Surrogate-model predictions

1. cubic Nb₃Pt (100) on tetragonal NiSi₃P₄ (100): surrogate r2SCAN+rVV10 (remark: this method failed a lab check: work of separation) work of separation 4 J/m²